Estimates, from a fitted model

compound | ML-estimated E_g [eV]
Sb3PSe2O11, 3.62
ZnFeW3O8, 1.24
Ta0.5Hf0.15N0.5O1.85, 2.97
Pr4GeS4O4, 2.64
KHgSbTe3, 0.99
NaBi0.3As0.7S2, 1.57
CsDySiSe4, 2.66
I7In2Li (Fd-3m, no. 227), 2.54
K2SeI6, 1.32
Cu3CaSn2O6, 2.23
RbAg5Se2.9S0.1, 0.84
KErZnTe3, 1.75
SnH5CI2.76Cl0.24N2, 1.67
TbCuTe2, 0.79
La0.89Ce0.11P3O9, 7.64
Cd4HI2KO4 (P1, no. 1), 2.92
Ca0.35Cu0.5GePb1.4S4, 1.67
V0.4Ni2P1.6O7, 2.85
CdAs2S4 (Fd-3m), 2.13
Pb3AsO4F3, 4.04
CsLaGeO4, 5.44
Si5AgH3O3, 2.61
CuIn0.6Al0.4S2, 2.09
Tl0.95In0.9Sn0.05Se2 (I4/mcm, no. 140), 1.45